Estimated by a model fitted to DFT

Compound	Space group	System	Functional	Remark	Result
4H-SiC	P63mc	one Li atom in an interstitial position in the first coordination shell of O occupying one C site	surrogate HSE06	shallow levels aren't counted	ε(0/-1) − E_V 3.11 eV
zinc-blende GaSb	-	nearest-neighbor pair of an extra, interstitial C atom and Be on the Ga site	estimated HSE06	-	binding energy (positive if they attract) (Be_Ga(-1) + C_i(+2) → Be_Ga–C_i(+1)) 1.05 eV
bulk 2H-WS2	-	Be on W's site next to O on S's site	estimated HSE06	-	binding energy, neutral complex from neutral partners 0.38 eV
Si	-	vanadium interstitial adjacent to substitutional Pd	ML-HSE06	-	pair binding energy for E<sub>F</sub> at the CBM (energy released on pairing) 1.51 eV